Properties predicted by machine learning for real and hypothetical materials:

cubic CuI(110)/hexagonal InGaO3(11-20) heterojunction by ML-r²SCAN+rVV10 with HSE06 band edges => conduction band step from InGaO3 to CuI 1.8 eV
orthorhombic FeSe2(010)/trigonal SrMg2Sb2(0001) heterojunction by ML-r²SCAN+rVV10 with HSE06 band edges => conduction band step from SrMg2Sb2 to FeSe2 0.3 eV
Pnna GeAsSe(001) on Fm-3m NaI(110) by ML-r²SCAN+rVV10 with HSE06 band edges => conduction band step from NaI to GeAsSe -2.2 eV
tetragonal ThOS(001)/monoclinic Ga2O3(100) heterojunction by ML-r²SCAN+rVV10 with HSE06 band edges => conduction band step from Ga2O3 to ThOS -1.3 eV
Fm-3m CdF2(110) on I-42d CuInSe2(110) by ML-r²SCAN+rVV10 with HSE06 band edges => conduction band step from CuInSe2 to CdF2 0.2 eV
tetragonal ZnF2(110)/tetragonal GeO2(110) heterojunction by ML-r²SCAN+rVV10 with HSE06 band edges => conduction band step from GeO2 to ZnF2 0.9 eV
trigonal Nd2O2Se(0001)/cubic Si(100) heterojunction by ML-r²SCAN+rVV10 with HSE06 band edges (remark: 4f levels left out) => conduction band step from Si to Nd2O2Se 0.4 eV
trigonal SrZn2P2(10-11)/tetragonal SrS2(112) heterojunction, fit 4 by ML-r²SCAN+rVV10 with HSE06 band edges => conduction band step from SrS2 to SrZn2P2 -0.3 eV
cubic GaAs(110)/cubic InAs(111)A heterojunction by ML-r²SCAN+rVV10 with HSE06 band edges => conduction band step from InAs to GaAs 1.0 eV
rhombohedral NaInS2(10-14)/rhombohedral Sb2TeSe2(0001) heterojunction, fit 2 by ML-r²SCAN+rVV10 with HSE06 band edges => conduction band step from Sb2TeSe2 to NaInS2 1.3 eV
trigonal CaIr2P2(0001)/tetragonal YPO4(100) heterojunction, fit 2 by ML-r²SCAN+rVV10 with HSE06 band edges => conduction band step from YPO4 to CaIr2P2 -2.8 eV
cubic RuS2(100)/cubic NaCl(100) heterojunction by ML-r²SCAN+rVV10 with HSE06 band edges => conduction band step from NaCl to RuS2 -2.5 eV
cubic KMgF3(110)/cubic Si(110) heterojunction by ML-r²SCAN+rVV10 with HSE06 band edges => conduction band step from Si to KMgF3 1.8 eV
P63mc GaN(11-20) on Cmc21 Cs2S3(010), fit 2 by ML-r²SCAN+rVV10 with HSE06 band edges => conduction band step from Cs2S3 to GaN 0.0 eV
trirutile ZnSb2O6(101)/hexagonal AlN(11-20) heterojunction by ML-r²SCAN+rVV10 with HSE06 band edges => conduction band step from AlN to ZnSb2O6 -3.6 eV
monoclinic Ta2O5(110)/cubic PbS(100) heterojunction by ML-r²SCAN+rVV10 with HSE06 band edges => conduction band step from PbS to Ta2O5 1.5 eV
P-3m1 SrMg2As2(0001) on P4/nmm SrTiN2(001) by ML-r²SCAN+rVV10 with HSE06 band edges => conduction band step from SrTiN2 to SrMg2As2 0.8 eV
cubic AlP(110)/orthorhombic Sb2S3(100) heterojunction by ML-r²SCAN+rVV10 with HSE06 band edges => conduction band step from Sb2S3 to AlP 0.7 eV
orthorhombic CaZrO3(001)/palmierite-type Ba3V2O8(0001) heterojunction by ML-r²SCAN+rVV10 with HSE06 band edges => conduction band step from Ba3V2O8 to CaZrO3 1.2 eV
orthorhombic Sb2Se3(101)/tetragonal PbClF(001) heterojunction by ML-r²SCAN+rVV10 with HSE06 band edges => conduction band step from PbClF to Sb2Se3 -0.9 eV
R-3m CaCN2(01-12) on I41/a BaAu2O4(112) by ML-r²SCAN+rVV10 with HSE06 band edges => conduction band step from BaAu2O4 to CaCN2 2.1 eV
TiO2(100) [P4_2/mnm]/cubic Ge(111) heterojunction by ML-r²SCAN+rVV10 with HSE06 band edges => conduction band step from Ge to TiO2 -0.2 eV
cubic PbF2(111)/hexagonal BN(0001) heterojunction by ML-r²SCAN+rVV10 with HSE06 band edges => conduction band step from BN to PbF2 -1.0 eV
cubic SrTiO3(110)/cubic Si(100) heterojunction, fit 4 by ML-r²SCAN+rVV10 with HSE06 band edges => conduction band step from Si to SrTiO3 -0.6 eV